ML-r2SCAN predicts that the (0 1 0) surface of AlBiSiO$_5$ [P2$_1$/c] has an ionization energy of 7.08 eV. ML-r²SCAN+rVV10 gives a (30-1)-oriented surface of ErLa3Te6 [P21/m] (remark: 4f levels left out) an ionization energy of 5.31 eV. ML-r2SCAN predicts that the (2 0 $\bar{1}$) surface of Zr$_2$Ba$_5$N$_6$ [C2/c] has an ionization energy of 1.91 eV. ML-r2SCAN gives the (0001) surface of SrICl [P$\bar{3}$m1] an ionization energy of 7.28 eV. ML-r2SCAN gives the (11$\bar{2}$1) surface of WGd$_2$BeO$_6$ [P$\bar{6}$2m] an ionization energy of 4.03 eV. ML-r2SCAN predicts that the (10-11) surface of Gd6WO12 [R-3] has an ionization energy of 5.59 eV. ML-r²SCAN+rVV10 gives the (111) surface of Sn3P2 [Ia-3] an ionization energy of 4.64 eV. ML-r2SCAN predicts that the (0 1 1) surface of GaMg$_2$Ge$_2$N$_5$ [C222$_1$] has an ionization energy of 5.23 eV. ML-r2SCAN gives the (1 0 0) surface of V$_2$TaRbO$_8$ [I4mm] an ionization energy of 7.48 eV. ML-r2SCAN gives the (0001) surface of BiLiS$_2$ [R$\bar{3}$m] an ionization energy of 4.59 eV. ML-r2SCAN gives the (0 1 0) surface of BiPtBaCs$_3$ [Pmn2$_1$] an ionization energy of 1.96 eV. ML-r²SCAN+U gives the (0 1 0) surface of BO$_2$H [Pmn2$_1$] an ionization energy of 7.07 eV. ML-r2SCAN predicts that the (1 1 $\bar{1}$) surface of KGe$_4$Pd$_2$Se$_{13}$ [P$\bar{1}$] has an ionization energy of 5.34 eV. ML-r²SCAN+rVV10 predicts that the (1 0 0) surface of Zn$_2$MgTe$_2$S [Cmc2$_1$] has an ionization energy of 6.00 eV. ML-r2SCAN gives the (1 0 0) surface of PtGeSe [P2$_1$3] an ionization energy of 5.37 eV. ML-r2SCAN gives the (10$\bar{1}$0) surface of CaCs$_6$Te$_4$ [P6$_3$mc] an ionization energy of 3.09 eV. ML-r²SCAN+rVV10 predicts that the (0 1 0) surface of Al$_2$CaGeN$_4$ [Pmn2$_1$] has an ionization energy of 4.08 eV. ML-r2SCAN predicts that the (0 0 1) surface of CdMn$_2$AsS$_4$ [P$\bar{4}$2m] has an ionization energy of 5.44 eV. ML-r²SCAN+rVV10 gives the (1 1 0) surface of Zn$_3$Y$_6$O$_2$N$_2$Se$_6$F$_2$ [P$\bar{1}$] an ionization energy of 5.37 eV. ML-r2SCAN gives the (0 0 1) surface of Ca$_2$Sr$_2$N$_2$O [I4/mmm] an ionization energy of 2.05 eV. ML-r2SCAN gives the (0001) surface of Zn$_2$Ca$_3$O$_2$N$_2$ [R$\bar{3}$m] an ionization energy of 4.41 eV. ML-r²SCAN+rVV10 predicts that the (010) surface of Mg2TiNbO5N [Pc] has an ionization energy of 6.32 eV. ML-r2SCAN gives the (0 1 2) surface of HfMgO$_3$ [Pnma] an ionization energy of 6.65 eV. ML-r²SCAN+rVV10 gives the (010) surface of Ga5SbN6 [Cmc21] an ionization energy of 5.21 eV. ML-r²SCAN+D4 predicts that the (1 0 0) surface of Sb$_2$TeS$_2$ [Pnma] has an ionization energy of 5.24 eV. ML-r2SCAN gives the (112) surface of BeSiAs2 [P-4m2] an ionization energy of 5.37 eV. ML-r²SCAN+rVV10 gives the (0 1 0) surface of CdSmKSe$_3$ [Cmcm] (remark: 4f levels left out) an ionization energy of 3.88 eV. ML-r2SCAN predicts that the (001) surface of TaO(AsO4) [P41212] has an ionization energy of 8.70 eV. ML-r²SCAN+rVV10 predicts that the (1 0 1) surface of P$_4$S$_3$ [Pnma] has an ionization energy of 6.34 eV. ML-r²SCAN+rVV10 predicts that the (1 0 0) surface of SnZnSe$_2$ [Pnma] has an ionization energy of 5.14 eV. ML-r2SCAN gives the (1 0 2) surface of Hf$_3$N$_4$ [Pnma] an ionization energy of 5.04 eV. ML-r2SCAN predicts that the (100) surface of CdSi7P2 [I-4m2] has an ionization energy of 4.90 eV.